Estimated by a model fitted to DFT

[ML-predicted r²SCAN+rVV10] Cu(111) on SrF2(111) (fluorite structure) (remark: this method failed a lab check: a work of adhesion's change between two substrates): work of separation = 0.45 J/m²
[ML-predicted r²SCAN+rVV10] Pd₂Si(0001) (P6̄2m) on a SbI₃(0001) (R3̄) substrate (remark: this method failed a lab check: work of separation): work of separation = 0.72 J/m²
[ML-predicted r²SCAN+rVV10] Ti₃SiC₂(101̄2) (P6₃/mmc) on a Cu₂CdSiTe₄(001) (I4̄2m) substrate (remark: this method failed a lab check: work of separation): work of separation = 1.3 J/m²
[ML-predicted r²SCAN+rVV10] I4/mcm CoSn2(101) on Im-3m W(110): work of separation = 3.48 J/m²